ML-r2SCAN+rVV10 predicts that cubic Nb<sub>2</sub>Sb<sub>3</sub>Se<sub>5</sub>O<sub>12</sub>F<sub>27</sub> in #198 has an electron effective mass of 19.5 m0.
ML-DFT (r2SCAN) predicts that the Co host with Cd solute at T = 400 K has a GB segregation free energy of -0.68 eV.
ML-r2SCAN+D3 gives amorphous Si<sub>21</sub>As<sub>40</sub>Se<sub>39</sub> (at.%) (remark: a learned potential made the glass) an energy of formation (E<sub>form</sub>) of -0.13 eV atom⁻¹.
ML-DFT (r2SCAN) gives an amorphous SiO<sub>2</sub>–HfO<sub>2</sub> dielectric stack whose C–Mg–O interlayer contains 10.9×10¹⁴ cations per square centimetre (50% C and 50% Mg) (remark: a learned potential made the glass; this method failed a lab check; the HfO2 is largely crystalline) a shift in threshold voltage of -0.433 V.
ML-hybrid DFT (HSE06) predicts that tetragonal RuNb<sub>7</sub>Si<sub>8</sub>O<sub>32</sub> in #121 has an E<sub>f</sub> of -2.62 eV atom⁻¹.
ML-r2SCAN+rVV10 with HSE06 band edges gives a CdTe(100) (F-43m)/InP(110) (F-43m) stack a valence band discontinuity ΔE<sub>v</sub> (positive if higher in CdTe) of 0.17 eV.
ML-r2SCAN with HSE06's shift predicts that amorphous SiO<sub>2</sub>–WO<sub>3</sub>–MgO (85 mol% SiO<sub>2</sub>, 9 mol% WO<sub>3</sub>, 6 mol% MgO) (remark: a learned potential made the glass; this method failed a lab check) has an estimated Tauc band gap of 4.97 eV.
ML-r2SCAN+rVV10 with HSE06 band edges predicts that a TiP<sub>2</sub>S<sub>6</sub>(110) (Fdd2)/KDyS<sub>2</sub>(10-14) (R-3m) stack (remark: 4f levels left out) has a valence band discontinuity ΔE<sub>v</sub> (positive if higher in TiP<sub>2</sub>S<sub>6</sub>) of -1.10 eV.
ML-r2SCAN+rVV10 predicts that monolayer α-In<sub>2</sub>Se<sub>3</sub> (tetrahedral In down) on a Pd(110) electrode has an energy per unit area to separate the interface into unrelaxed slabs of 1.66 J m-2.
ML-DFT (r2SCAN) predicts that amorphous Si<sub>8</sub>Sb<sub>83</sub>P<sub>9</sub> (at.%) (remark: a learned potential made the glass) has a static relative permittivity of 32.6.
ML-r2SCAN with HSE06 band edges gives an In-for-Si substitution in orthorhombic CaMgSi in #62 (at the defect's most favorable μ limit) (remark: further charges may be stable) a formation energy with the Fermi level at midgap of 0.65 eV.
ML-DFT (PBEsol) gives the (001) surface of Zr2NbC3 in C2/m a vacuum work function of 2.88 eV.
ML-r2SCAN+rVV10 gives a neutral vacant Se site in rhombohedral Ho<sub>2</sub>GeSe in #166 (Se-rich) an E<sub>form</sub> of 5.16 eV.
ML-r2SCAN+rVV10 with HSE06 band edges predicts that P-3m1 Ag2F(10-10) on Fddd Ag2SO4(001) (remark: this method failed a lab check) has a Schottky barrier to the conduction band of 1.59 eV.
ML-DFT (r2SCAN) gives the interface between crystalline MoNbC<sub>2</sub> and a-ZrO<sub>2</sub>, interfacial oxygen 2 nm⁻² (remark: a learned potential made the glass) a work per unit area to separate the interface without relaxation of 3.22 J m-2.
ML-r2SCAN+rVV10 gives monoclinic Bi<sub>2</sub>Ca<sub>10</sub>Te<sub>7</sub> in #4 an estimated E<sub>gap</sub> of 1.50 eV.